crystal, functional, remark, material density [g/cm^3]
amorphous Ta96Al4 oxide, ML-r2SCAN+rVV10, a learned potential made the glass, 7.3
amorphous 83.2SiO2-4.9P2O5-8.6ZrO2-3.2La2O3 (mol%), ML-r2SCAN+rVV10, a learned potential made the glass, 2.7